Estimates, from a fitted model

# ML-estimated average volume per atom [Å³]; ML-estimated heat of formation [eV/atom]; ML-estimated coefficient of linear thermal expansion [10⁻⁶/K]
VGaNi is 13.08 -0.32 11.6
Hf₃Rh₂Si₃ is 15.99 -1.0 8.7
Te₁₀H₈I₂F₂N₂Au is 21.8 -0.24 25.8
K2NiZrSn2O7Cl2 is 16.95 -2.2 14.1
Na₃ErP₂O₈ is 12.41 -2.9 14.7
CaLa₃H₃O₇ is 13.03 -2.9 12.4
YGaPd is 19.50 -0.9 14.1
Nd₃Yb₃Ge₂Tl₂Se₁₄ is 26.0 -1.4 12.5